A fitted model's guesses for materials that may not exist (not calculations).

Yb2SiO4(CO3) (P-1, triclinic) by ML-r2SCAN shifted to the HSE06 gap -> absorption threshold for vertical transitions at α = 1 μm⁻¹ 4.3 eV